Estimated by a model fitted to DFT

- Nb(110) on MoC(10−11) (tungsten carbide structure): ML-predicted r2SCAN+rVV10 (remark: this method has passed no lab check, and failed one on pairs that react) ideal work of separation 4.73 J/m2
- cubic Co2MnAl(110) on top of tetragonal copper gallium sulfide (101): ML-predicted r2SCAN+rVV10 (remark: this method failed a lab check: work of separation) ideal work of separation 1.81 J/m2
- rhombohedral alumina(01-12) on top of trigonal aluminum arsenate (01-12): ML-predicted r2SCAN+rVV10 ideal work of separation 1.73 J/m2
- cubic LaMg(100) on top of tetragonal copper tungsten sulfide (001): ML-predicted r2SCAN+rVV10 (remark: this method failed a lab check: work of separation) ideal work of separation 2.02 J/m2
- P63/mmc PtSn(10-10) on Fm-3m HoTe(100): ML-predicted r2SCAN+rVV10 ideal work of separation 1.47 J/m2
- Fm-3m NbN(100) on Pm-3m NbRh3(100): ML-predicted r2SCAN+rVV10 ideal work of separation 3.36 J/m2
- hafnium oxide (001) (tetragonal zirconia type) covered by nickel(111): ML-predicted r2SCAN+rVV10 (remark: this method failed a lab check: a work of adhesion's change between two substrates) ideal work of separation 1.37 J/m2
- orthorhombic Hf3AlN(001) on top of cubic YZn(111): ML-predicted r2SCAN+rVV10 ideal work of separation 2.7 J/m2
- cubic trichromium silicide (111) on top of trigonal magnesium iodide (0001): ML-predicted r2SCAN+rVV10 (remark: this method failed a lab check: work of separation) ideal work of separation 0.45 J/m2
- cubic iron(110) on top of cubic potassium hexafluorosilicate (110): ML-predicted r2SCAN+rVV10 (remark: this method failed a lab check: work of separation) ideal work of separation 0.4 J/m2
- I4/mmm In(110) on F-43m InAs(110): ML-predicted r2SCAN+rVV10 (remark: this method failed a lab check: work of separation) ideal work of separation 0.77 J/m2
- Re(0001) on HfSi(111) (FeB structure): ML-predicted r2SCAN+rVV10 (remark: this method has passed no lab check, and failed one on pairs that react) ideal work of separation 3.88 J/m2
- cubic LiAlSi(100) on top of tetragonal Ba3TiS5(001): ML-predicted r2SCAN+rVV10 ideal work of separation 1.26 J/m2
- hexagonal hafnium(0001) on top of hexagonal aluminum diboride (10-11): ML-predicted r2SCAN+rVV10 ideal work of separation 4.46 J/m2
- Im-3m Na(100) on Fm-3m ZrB12(100): ML-predicted r2SCAN+rVV10 ideal work of separation 1.5 J/m2
- TiAl-terminated antiperovskite-structured Ti3AlC(111) covered by tin(100): ML-predicted r2SCAN+rVV10 (remark: this method has passed no lab check, and failed one on pairs that react) ideal work of separation 2.71 J/m2
- monoclinic tantalum diantimonide (10-1) on top of hexagonal cadmium(10-10): ML-predicted r2SCAN+rVV10 ideal work of separation 0.96 J/m2
- rhombohedral sodium nitrate (0001) on top of orthorhombic osmium diphosphide (010): ML-predicted r2SCAN+rVV10 ideal work of separation 1.34 J/m2
- cubic LaRu2(110) on top of rhombohedral barium titanate (11-20): ML-predicted r2SCAN+rVV10 (remark: this method failed a lab check: work of separation) ideal work of separation 1.93 J/m2
- R-3 ZnPdF6(0001) on Fddd RuGa2(001): ML-predicted r2SCAN+rVV10 ideal work of separation 3.05 J/m2
- titanium dioxide (101) [I41/amd] on top of cubic sodium chloride (100): ML-predicted r2SCAN+rVV10 ideal work of separation 0.37 J/m2
- tetragonal zinc germanium phosphide (110) on top of cubic SiC2N4(110): ML-predicted r2SCAN+rVV10 ideal work of separation 0.38 J/m2
- Pm-3m SrTl(110) on Fm-3m KF(100): ML-predicted r2SCAN+rVV10 (remark: this method failed a lab check: work of separation) ideal work of separation 0.42 J/m2
- rhombohedral PdCoO2(01-15) on top of hexagonal cadmium sulfide (11-20): ML-predicted r2SCAN+rVV10 (remark: this method failed a lab check: work of separation) ideal work of separation 1.34 J/m2
- tetragonal tin(100) on top of monoclinic aluminum niobate (001): ML-predicted r2SCAN+rVV10 (remark: this method failed a lab check: work of separation) ideal work of separation 0.32 J/m2
- cubic LaMg(100) on top of cubic NbIr3(100): ML-predicted r2SCAN+rVV10 ideal work of separation 4.24 J/m2
- hafnium oxide (110) [Pca21] on top of cubic potassium iodide (100): ML-predicted r2SCAN+rVV10 ideal work of separation 0.79 J/m2
- tetragonal CoGa3(001) on top of tetragonal Ba2ZrO4(001): ML-predicted r2SCAN+rVV10 (remark: this method failed a lab check: work of separation) ideal work of separation 1.3 J/m2
- Rh(001) on YB-ended YB2(11−21) (aluminium diboride structure): ML-predicted r2SCAN+rVV10 (remark: this method has passed no lab check, and failed one on pairs that react) ideal work of separation 4.86 J/m2
- tetragonal indium bismuthide (102) on top of cubic TbZn(100): ML-predicted r2SCAN+rVV10 ideal work of separation 2.01 J/m2
- Cmc21 WP2(010) on P63/mmc Dy(0001): ML-predicted r2SCAN+rVV10 ideal work of separation 3.51 J/m2
- P213 FeSi(100) on P63mc AlN(0001)A: ML-predicted r2SCAN+rVV10 ideal work of separation 2.6 J/m2